Estimated by a model fitted to DFT

Al_Hf-Liᵢ in ferroelectric orthorhombic HfO₂ was studied in ML-estimated HSE06, where its binding energy (positive if they attract) (Al_Hf(-1) + Li_i(-1) → Al_Hf–Li_i(-2)) equals 0.32 eV. Within estimated HSE06, Ba on B's site next to C on N's site in BN (F-43m) is found to have a binding energy (positive if they attract) (Ba_B(0) + C_N(-1) → Ba_B–C_N(-1)) of 0.38 eV. Within estimated HSE06, interstitial Cr next to interstitial Ga in wurtzite GaN (P63mc) is found to have a binding energy (positive if they attract) (Cr_i(+1) + Ga_i(+1) → Cr_i–Ga_i(+2)) of 0.66 eV. Si_Al-Crᵢ in corundum (Al₂O₃) was studied in ML-HSE06 (remark: shallow levels aren't counted), where its transition level above valence band (+2/+1) equals 4.69 eV. Within ML-estimated HSE06, Ti_Zr-Cuᵢ in baddeleyite (ZrO₂) is found to have a binding energy (positive if they attract) (Ti_Zr(0) + Cu_i(+3) → Ti_Zr–Cu_i(+3)) of 0.53 eV. Within ML-HSE06, Hf_Ti-Se_O in rutile TiO₂ (No. 136) is found to have a binding energy (positive if they attract) (Hf_Ti(0) + Se_O(+4) → Hf_Ti–Se_O(+4)) of -0.05 eV. P_Ga-Sn_Ga in β-Ga₂O₃ (No. 12) was studied in ML-predicted HSE06, where its binding energy (positive if they attract) (between neutral defects) equals 0.24 eV. Interstitial Fe (Feᵢ) diffusion in α-quartz GeO₂ (net charge 0) was studied in surrogate r²SCAN, where its migration barrier equals 0.4 eV. Within surrogate HSE06, F_O-Te_O in cubic CeO₂ is found to have a binding energy (positive if they attract) (F_O(+1) + Te_O(+6) → F_O–Te_O(+7)) of -0.38 eV. Al on Zn's site next to Sc on In's site in InGaZnO4 (P2/m) (an ordered alloy) was studied in ML-predicted HSE06, where its binding energy (positive if they attract) (Al_Zn(+1) + Sc_In(0) → Al_Zn–Sc_In(+1)) equals 0.03 eV. Br on C's site next to interstitial Co in C (Fd-3m) was studied in surrogate HSE06 (remark: shallow levels aren't counted), where its transition level below conduction band (0/-1) equals 0.67 eV. Interstitial Cr (Crᵢ) diffusion in bixbyite In₂O₃ (doubly positive) was studied in surrogate r²SCAN, where its migration barrier equals 1.23 eV. Ba_Hf-Ge_Hf in HfSiO₄ (No. 141) was studied in estimated HSE06 (remark: shallow levels aren't counted), where its transition level above valence band (+1/0) equals 0.52 eV. Within ML-predicted HSE06, vacancy-mediated As diffusion on the Si sublattice in 4H-SiC (net charge 0) is found to have a migration barrier of 5.09 eV. Clᵢ-Feᵢ in Si was studied in ML-HSE06, where its binding energy (positive if they attract) (between neutral defects) equals 0.7 eV. Within ML-predicted HSE06, Ba on Zr's site next to F on O's site in HfZrO4 (Pc) (an ordered alloy) is found to have a binding energy (positive if they attract) (between neutral defects) of 4.29 eV.